Predictions of a model fitted to DFT for possibly hypothetical materials (not simulated directly)

ML-r2SCAN+rVV10 run on Ba0.45N0.55 glass (2.821 g/cc) (remark: a learned potential made the glass) finished: elastic modulus = 67 GPa
ML-r2SCAN+rVV10 run on silicon aluminum oxynitride glass (Al/(Si+Al) = 0.31, N/(N+O) = 0.58) (remark: a learned potential made the glass) finished: elastic modulus = 188 GPa
ML-r2SCAN+rVV10 run on Zr0.85Sc0.15O1.93 glass (remark: a learned potential made the glass) finished: elastic modulus = 141 GPa
ML-r2SCAN+rVV10 run on amorphous Ti62Nb38 oxide (remark: a learned potential made the glass) finished: elastic modulus = 99 GPa
ML-r2SCAN run on non-crystalline Fe0.62Ta0.16B0.09C0.13 (remark: a learned potential made the glass; the modulus is about 15% above a fully relaxed glass's) finished: elastic modulus = 171 GPa
ML-r2SCAN+rVV10 run on Ta0.6Al0.4O2.1 glass (remark: a learned potential made the glass) finished: elastic modulus = 102 GPa
ML-r2SCAN+rVV10 run on Ga0.47Nb0.41In0.12O1.91 glass (remark: a learned potential made the glass) finished: elastic modulus = 85 GPa
ML-r2SCAN+rVV10 run on In0.34Ge0.23Te0.43 glass (remark: a learned potential made the glass) finished: elastic modulus = 32.9 GPa
ML-r2SCAN+rVV10 run on amorphous La55Ta45 oxide (remark: a learned potential made the glass) finished: elastic modulus = 85 GPa
ML-r2SCAN+rVV10 run on amorphous Cu58Ti22Ta20 oxide (remark: a learned potential made the glass) finished: elastic modulus = 90 GPa
ML-r2SCAN+rVV10 run on Al0.71Ga0.22Ge0.07O1.53 glass (remark: a learned potential made the glass) finished: elastic modulus = 147 GPa
ML-r2SCAN+rVV10 run on Ge0.76Zn0.24O1.76 glass (remark: a learned potential made the glass) finished: elastic modulus = 58 GPa